Properties predicted by machine learning (not first-principles results):

| compound | symmetry | case | method | remark | result |
|---|---|---|---|---|---|
| Ta2W2C3(001) slab | C2/m | - | ML-GGA-PBEsol | - | work function 4.22 eV |
| Ge2BAs | I-42d | - | ML-r2SCAN meta-GGA | - | modulus of elasticity in shear 82 GPa |
| MgCu2 on c-BN(001) | - | - | ML-r2SCAN with HSE06 band edges | this method failed a lab check | φ_Bn 3.38 eV |
| LaMnO2I | Cmcm | - | ML-r2SCAN+U | - | predicted band gap 3.03 eV |
| CaNiZn11 | C2/m | - | ML-r2SCAN meta-GGA | - | bulk modulus B_0 90 GPa |
| CaPt/a-ZrO2 interface | - | - | ML-r2SCAN meta-GGA | a learned potential made the glass; this method failed a lab check | effective work function 3.60 eV |
| B2CuO4 | Cmce | neutral missing copper atom (VCu), Cu-rich regime | ML-r2SCAN meta-GGA | - | formation energy 3.42 eV |
| Hf3Ti2S25 | Pnnm | - | ML-vdW-DF3-opt2 | - | predicted band gap 0.49 eV |
| film of TiN(001) on MgWO4(010) | - | - | ML-r2SCAN+rVV10 | this method failed a lab check | work of separation 0.81 J/m^2 |
| a-Zn–As–Te–Se (25 at.% Zn, 7 at.% As, 27 at.% Te and 41 at.% Se) | - | - | ML-r2SCAN+rVV10 | a learned potential made the glass | modulus of elasticity 24.4 GPa |
| Gd2WO6(110) slab | P2/c | from the bulk band edges | ML-r2SCAN meta-GGA | - | ionization potential 6.66 eV |
| CrSn2 | Fddd | - | ML-r2SCAN meta-GGA | - | bulk modulus B_0 59 GPa |
| Y2Te3 | R-3m | (10-17) surface, from the bulk band edges | ML-r2SCAN+rVV10 | - | ionization potential 5.45 eV |
| Hf2Mn3Ir | Amm2 | - | ML-r2SCAN meta-GGA | - | Drude plasma energy ħΩ_p 1.90 eV |
| Sr10Mg5S3Mo2O30 | I4/m | - | ML-HSE06 hybrid DFT | - | predicted band gap 3.60 eV |
| a-Ge–As–Se (56 at.% Ge, 19 at.% As and 25 at.% Se) | - | - | ML-r2SCAN with HSE06's shift | a learned potential made the glass; this method failed a lab check | predicted E_Tauc 0.52 eV |
| BaAg2In3 | Cmcm | - | ML-r2SCAN meta-GGA | - | room-temperature resistivity 40.1 uOhm cm |
| a-In–Sb–Te–Se (18 at.% In, 16 at.% Sb, 60 at.% Te and 6 at.% Se) | - | - | ML-r2SCAN+rVV10 | a learned potential made the glass | formation energy per atom -0.15 eV/atom |
| Hg0.8125Zn0.1875Te/Zn0.0625Cd0.5625Mg0.375Te grown on MgTe(110) | - | - | ML-HSE06+SOC | this method failed a lab check | valence band offset (Zn0.1875Hg0.8125Te relative to Zn0.0625Cd0.5625Mg0.375Te) 0.64 eV |
| Zr(0001) on Ga2O3(100) (β-gallia structure) | - | - | ML-r2SCAN+rVV10 with HSE06 band edges | - | φ_Bn 0.12 eV |
| film of Fe(110) on Li2CO3(001) | - | - | ML-r2SCAN+rVV10 with HSE06 band edges | - | φ_Bn 3.53 eV |
| Sr3Ca3Ti2N3O3 | C2/c | - | ML-r2SCAN meta-GGA | - | modulus of elasticity in shear 41.7 GPa |
| MgBe4SSe4 | I-4 | (312) surface | ML-r2SCAN+rVV10 | - | specific surface energy 0.72 J/m^2 |
| DyMn2O5 | Pbam | - | ML-r2SCAN, with HSE06's ε∞ | - | static dielectric constant κ 13.9 |
| Ce3N4 | I-43d | - | ML-r2SCAN+rVV10 | without LO-TO splitting | maximum zone-center phonon frequency (no LO-TO splitting) 545 cm-1 |
| PtAl2/Si(111) Schottky contact | - | - | ML-r2SCAN meta-GGA | - | interfacial energy γ 0.81 J/m^2 |
| MgS/Al0.5Ga0.5As0.5625Sb0.4375 grown on GaAs(110) | - | - | ML-HSE06+SOC | this method failed a lab check | valence band offset (MgS relative to Al0.5Ga0.5As0.5625Sb0.4375) -2.49 eV |
| Sc4RuY | P4/mmm | - | ML-r2SCAN meta-GGA | - | bulk modulus B_0 62 GPa |
| Na16CaHg7Ge8O32(11-20) slab | R3m | - | ML-r2SCAN meta-GGA | - | specific surface energy 0.65 J/m^2 |
| a-Ta0.69Ti0.19Hf0.12Ox | - | - | ML-r2SCAN+rVV10 | a learned potential made the glass | volumetric mass density 7.22 g/cm^3 |
| Mg3Ni3B4O12 | C2/m | - | ML-r2SCAN+rVV10 | - | hole effective mass m_p* 5.4 m_e |
| NbSe2/single-layer WSSe (Se side down) contact | - | - | ML-r2SCAN+rVV10 | - | work per unit area to rigidly separate the interface 0.32 J/m^2 |